Surrogate-model predictions for materials that may not exist (not calculations)

amorphous Ta₀.₆Dy₀.₄O₂.₁ in contact with 4H-SiC
functional: ML-r2SCAN with hybrid band edges
remark: a learned potential made the glass; this method failed a lab check; 4f levels left out
conduction band offset (insulator relative to the semiconductor): 0.31 eV